Pm-3m Pd3Sn(100) on Fddd TiSi2(111) was studied in ML-r2SCAN+rVV10, where its contact potential equals 0.43 eV.

Heusler Co₂FeSi(110) deposited on cubic LaMg(110) was studied in ML-r2SCAN+rVV10, where its contact potential equals 1.60 eV.

Within ML-r2SCAN+rVV10, bcc lithium(110) deposited on monoclinic CuAl(001), lattice match 4 is found to have a contact potential of -1.17 eV.

cubic yttrium phosphide (100) deposited on hexagonal niobium gallium carbide (0001) was studied in ML-r2SCAN+rVV10, where its contact potential equals -0.79 eV.

body-centered tetragonal indium(001) deposited on tetragonal BaNb₄O₆(100) was studied in ML-r2SCAN+rVV10, where its contact potential equals 0.68 eV.

Within ML-r2SCAN+rVV10, fcc aluminum(111) deposited on monoclinic Co₂Al₉(101) is found to have a contact potential of -0.04 eV.

cubic ruthenium aluminide (110) deposited on tetragonal Hf₃Te₂(001) was studied in ML-r2SCAN+rVV10, where its contact potential equals 0.76 eV.

orthorhombic dicobalt silicide (100) deposited on L12 HfRh₃(100) was studied in ML-r2SCAN+rVV10, where its contact potential equals -0.69 eV.

fcc aluminum(100) deposited on β-Mo₂N(001) was studied in ML-r2SCAN+rVV10, where its contact potential equals 0.62 eV.

Within ML-r2SCAN+rVV10, cubic scandium trialuminide (100) deposited on orthorhombic nickel monosilicide (001), lattice match 2 is found to have a contact potential of -0.36 eV.

Within ML-r2SCAN+rVV10, orthorhombic palladium monogermanide (011) deposited on cubic nickel monoaluminide (110), lattice match 3 is found to have a contact potential of -0.21 eV.

Within ML-r2SCAN+rVV10, P63/mmc NiAs(10-10) on Fm-3m Pd(110) is found to have a contact potential of 0.22 eV.

Within ML-r2SCAN+rVV10, cubic MgAg(110) deposited on hcp erbium(0001) is found to have a contact potential of 0.73 eV.

fcc platinum(111) deposited on cubic PtSn₂(111) was studied in ML-r2SCAN+rVV10, where its contact potential equals 1.49 eV.

hexagonal technetium(0001) deposited on hexagonal rhenium(0001) was studied in ML-r2SCAN+rVV10, where its contact potential equals -0.27 eV.

Within ML-r2SCAN+rVV10, cubic SrTl(110) deposited on bcc potassium(100) is found to have a contact potential of 1.04 eV.

Pm-3m TiRe(110) on P4/mmm NbRu(101) was studied in ML-r2SCAN+rVV10, where its contact potential equals 0.24 eV.

Within ML-r2SCAN+rVV10, Fm-3m YSb(100) on Im-3m Nb(100) is found to have a contact potential of 0.37 eV.

cubic trivanadium silicide (100) deposited on hexagonal LiPd(10-10) was studied in ML-r2SCAN+rVV10, where its contact potential equals -0.69 eV.

Within ML-r2SCAN+rVV10, tetragonal Zr₉S₂(110) deposited on trigonal nickel ditelluride (0001) is found to have a contact potential of -1.22 eV.

Within ML-r2SCAN+rVV10, Pm-3m Ba3SnO(110) on P63/mmc CuS(0001) is found to have a contact potential of -2.37 eV.

Within ML-r2SCAN+rVV10, hexagonal thulium(0001) deposited on bcc radium(110) is found to have a contact potential of 1.03 eV.

Within ML-r2SCAN+rVV10, hexagonal carbon(0001) deposited on orthorhombic Ta₅B₆(010) is found to have a contact potential of -0.92 eV.

monoclinic Co₂Al₉(001) deposited on GdPt₃(100) (Pm-3m), lattice match 3 was studied in ML-r2SCAN+rVV10, where its contact potential equals -1.00 eV.

Within ML-r2SCAN+rVV10, hexagonal Hf₅Ge₃(0001) deposited on cubic SrPd₂(111) is found to have a contact potential of 0.46 eV.

Within ML-r2SCAN+rVV10, fcc aluminum(100) deposited on hexagonal Nb₃S₄(10-10) is found to have a contact potential of 0.56 eV.

Within ML-r2SCAN+rVV10, ZrSi2-type hafnium digermanide (010) deposited on tetragonal yttrium disilicide (001) is found to have a contact potential of -0.58 eV.

Within ML-r2SCAN+rVV10, cubic thorium mononitride (111) deposited on cubic titanium nitride (100) is found to have a contact potential of 1.09 eV.

orthorhombic chrome carbide (001) deposited on hexagonal zirconium(10-10) was studied in ML-r2SCAN+rVV10, where its contact potential equals 1.01 eV.

Within ML-r2SCAN+rVV10, P-3m1 ZrTe2(0001) on P-6m2 WC(10-10) is found to have a contact potential of -0.45 eV.

Within ML-r2SCAN+rVV10, hcp erbium(0001) deposited on bcc tantalum(110) is found to have a contact potential of -1.58 eV.

D03 triiron aluminide (110) deposited on C15 ZrW₂(110) was studied in ML-r2SCAN+rVV10, where its contact potential equals 0.69 eV.